* (001) ZrOSe surface (space group P4/nmm): ML-r2SCAN meta-GGA ionization potential 6.5 eV
* gadolinium lanthanum tantalum oxide Gd3LaTa12O36 (space group Cm), (010) slab: ML-r2SCAN meta-GGA ionization potential 6.7 eV
* YFeO3 (yttrium orthoferrite) (space group R-3c), (10-11) slab: ML-r2SCAN+U ionization potential 5.5 eV
* LiTa4Ag3Br24 (space group R-3), (01-12) surface: ML-r2SCAN+rVV10 ionization potential 6.8 eV
* thallium chromium selenide TlCrSe3 (space group Pnma), (100) slab: ML-r2SCAN+rVV10 ionization potential 5.0 eV
* gadolinium magnesium oxide Gd2Mg2O7 (space group Fd-3m), (110) slab: ML-r2SCAN meta-GGA ionization potential 4.7 eV
* calcium tin telluride Ca2SnTe3 (space group Immm), (010) slab: ML-r2SCAN+rVV10 ionization potential 4.5 eV
* Ca5MgO6 (space group C2/m), (001) surface: ML-r2SCAN meta-GGA ionization potential 4.2 eV
* (001) NaBi(CO3)2 surface (space group C2/c): ML-r2SCAN meta-GGA ionization potential 6.6 eV
* Na4Sc3NpS8 (space group R-3m), (0001) surface: ML-r2SCAN meta-GGA ionization potential 1.7 eV
* CdTeO4 (cadmium tellurate) (space group P2), (001) slab: ML-r2SCAN+rVV10 ionization potential 7.4 eV
* (001) Ba2CaSi2O7 surface (space group P-42_1m): ML-r2SCAN meta-GGA ionization potential 3.2 eV